Machine-learning estimates, not calculations

Task: estimate the estimated HSE06 result for a Se(P)-V(Ga) pair in gallium phosphide (GaP) (remark: shallow levels aren't counted).
Answer: (+1/0) charge transition level above the VBM 0.04 eV

Task: estimate the ML-estimated HSE06 result for a Pt(Si)-Fe(i) pair in silicon (Si) (remark: shallow levels aren't counted).
Answer: (0/-1) charge transition level above the VBM 0.93 eV

Task: estimate the surrogate HSE06 result for a Hf(La)-Lu(La) pair in hexagonal lanthana [P-3m1].
Answer: binding energy of the complex (energy released on pairing) for neutral defects 0.19 eV

Task: estimate the surrogate HSE06 result for an In(Ga)-Cr(i) pair in gallium arsenide (GaAs) (remark: shallow levels aren't counted).
Answer: (+1/0) charge transition level below the CBM 0.34 eV

Q: What does ML-estimated r2SCAN give for H(i) migration in zincblende boron arsenide (1- charge state)?
A: The migration barrier is 0.97 eV.

Q: What does ML-estimated HSE06 give for a Ge(Ga)-Si(O) pair in beta-gallium(III) oxide [C2/m]?
A: The binding energy of the complex (energy released on pairing) for (Ge(Ga)–Si(O))^+3 from Ge(Ga)^+1 + Si(O)^+2 is -0.42 eV.

Q: What does ML-estimated HSE06 give for a N(O)-C(i) pair in alpha-quartz silica [P3221]?
A: The binding energy of the complex (energy released on pairing) for (N(O)–C(i))^-3 from N(O)^-1 + C(i)^-2 is -1.06 eV.

Q: What does ML-HSE06 give for an Y(Ga)-Cu(i) pair in gallium nitride (GaN)?
A: The binding energy of the complex (energy released on pairing) for neutral defects is 0.28 eV.

Q: What does ML-HSE06 give for an In(Y)-N(O) pair in cubic yttria (remark: shallow levels aren't counted)?
A: The (+4/+3) charge transition level above the VBM is 1.13 eV.

Task: estimate the surrogate HSE06 result for B on Hf's site next to Sn on Hf's site in monoclinic HfO2 [P21/c] (remark: shallow levels aren't counted).
Answer: (+1/0) charge transition level above the VBM 0.72 eV

Q: What does estimated r2SCAN give for Pd(i) migration in orthorhombic disilicon dinitride oxide (2+ charge state)?
A: The migration barrier is 0.59 eV.

Q: What does ML-predicted HSE06 give for a Nb(B)-W(B) pair in c-boron nitride?
A: The binding energy of the complex (energy released on pairing) for (Nb(B)–W(B))^+2 from Nb(B)^+1 + W(B)^+1 is 0.46 eV.

Q: What does ML-estimated HSE06 give for Nb on Al's site next to Ti on Al's site in wurtzite AlN [P63mc]?
A: The binding energy of the complex (energy released on pairing) for (Nb(Al)–Ti(Al))^+2 from Nb(Al)^+1 + Ti(Al)^+1 is -0.23 eV.

Task: estimate the ML-HSE06 result for a Ta(Ti)-K(i) pair in rutile titanium dioxide [P42/mnm] (remark: shallow levels aren't counted).
Answer: (+2/+1) charge transition level below the CBM 0.23 eV

Task: estimate the ML-predicted HSE06 result for a Sc(Zr)-O(i) pair in monoclinic zirconium dioxide [P21/c].
Answer: binding energy of the complex (energy released on pairing) for Fermi energy at the conduction band edge -0.22 eV

Q: What does ML-estimated HSE06 give for a Ta(Al)-O(i) pair in α-aluminum oxide [R-3c]?
A: The binding energy of the complex (energy released on pairing) for (Ta(Al)–O(i))^0 from Ta(Al)^+2 + O(i)^-2 is 3.34 eV.

Q: What does ML-estimated HSE06 give for Be on Mo's site next to La on Mo's site in 2H-MoS2 [P63/mmc] (remark: shallow levels aren't counted)?
A: The (-1/-2) charge transition level above the VBM is 0.79 eV.

Q: What does surrogate HSE06 give for a Be(Ge)-F(O) pair in alpha-quartz germania?
A: The binding energy of the complex (energy released on pairing) for neutral defects is 4.44 eV.

Q: What does estimated r2SCAN give for Lu(i) migration in rhombohedral lithium tantalate (1+ charge state)?
A: The migration barrier is 1.62 eV.

Q: What does estimated HSE06 give for a Sn(La)-La(i) pair in rhombohedral perovskite LAO (remark: shallow levels aren't counted)?
A: The (+4/+2) charge transition level below the CBM is 2.24 eV.

Q: What does ML-estimated HSE06 give for a Te(O)-C(i) pair in rutile tin dioxide (remark: shallow levels aren't counted)?
A: The (+4/+2) charge transition level above the VBM is 1.78 eV.

Q: What does surrogate HSE06 give for Mn on Sn's site next to Ta on Sn's site in alpha-SnO [P4/nmm] (remark: shallow levels aren't counted)?
A: The (+1/0) charge transition level above the VBM is 0.33 eV.

Task: estimate the estimated HSE06 result for C migration by the interstitial mechanism in BeO [P63mc] (wurtzite, charge 0).
Answer: migration barrier 1.68 eV

Task: estimate the ML-predicted HSE06 result for a C(O)-C(Zn) pair in zinc oxide (ZnO).
Answer: binding energy of the complex (energy released on pairing) for (C(O)–C(Zn))^0 from C(O)^-1 + C(Zn)^+1 3.14 eV

Task: estimate the estimated r2SCAN result for Fe migration by the vacancy mechanism in YOF [R-3m] (rhombohedral, on Y's site, paired with a vacancy of Y, charge -2).
Answer: migration barrier 3.08 eV

Task: estimate the ML-estimated HSE06 result for Mg on Zr's site next to Si on Hf's site in HfZrO4 [Pc] (an ordered alloy).
Answer: binding energy of the complex (energy released on pairing) for (Mg(Zr)–Si(Hf))^-4 from Mg(Zr)^-2 + Si(Hf)^-2 -0.22 eV

Task: estimate the estimated HSE06 result for Sb(i) migration in diamond-cubic carbon (1+ charge state).
Answer: migration barrier 5.7 eV

Q: What does estimated HSE06 give for a Bi(C)-F(C) pair in 4H-silicon carbide?
A: The binding energy of the complex (energy released on pairing) for Fermi energy at mid-gap is 1.19 eV.

Q: What does surrogate HSE06 give for a Ga(Al)-F(i) pair in aluminum arsenide (AlAs)?
A: The binding energy of the complex (energy released on pairing) for neutral defects is 0.03 eV.

Q: What does ML-predicted HSE06 give for a Be(Sr)-V(Sr) pair in tetragonal STO (remark: shallow levels aren't counted)?
A: The (0/-2) charge transition level below the CBM is 2.71 eV.

Q: What does ML-predicted HSE06 give for a Zn(Sc)-N(i) pair in cubic scandia?
A: The binding energy of the complex (energy released on pairing) for neutral defects is 2.63 eV.

Task: estimate the ML-estimated HSE06 result for a Be(Si)-La(Si) pair in zircon-type hafnium silicate.
Answer: binding energy of the complex (energy released on pairing) for (Be(Si)–La(Si))^0 from Be(Si)^0 + La(Si)^0 2.07 eV